Nb(110) bonded to CaCO3(10−14) (calcite structure) | ML-r2SCAN+rVV10 with HSE06 band edges | electron barrier: 2.67 eV
In3SeCl7 (space group P3m1, trigonal) | ML-r2SCAN+rVV10 | mean electron mass: 0.46 m_e
As40Si37Ge23 glass | ML-r2SCAN+rVV10 (remark: a learned potential made the glass) | formation energy: 0.05 eV/atom
ZrTePb18Se15 (space group Pm, monoclinic) | ML-r2SCAN+rVV10 | plasma frequency: 0.78 eV
Ca3Br5Cl (space group Cmmm) | ML-r2SCAN+rVV10 | mean electron mass: 0.81 m_e
amorphous O19Te28S53 | ML-r2SCAN+D3 (remark: a learned potential made the glass) | estimated gap without tail states: 1.41 eV
single-layer PbI2/Nb2CS2 | ML-r2SCAN+rVV10 with HSE06 band edges (remark: this method failed a lab check) | electron barrier: 1.57 eV
Zr5Co3Ru2C5 (space group Pmm2, orthorhombic) | ML-DFT-r2SCAN | estimated band gap: 0.00 eV